| Formula | Space group | Method | Hole density of states mass [m_e] |
|---|---|---|---|
| CsMg$_{2}$YBr$_{8}$ | P$\bar{3}$m1, #164 | ML-r2SCAN+U+rVV10 | 6.0 |
| Na3AcBi2S6 | C2/m | ML-r2SCAN+rVV10 | 3.55 |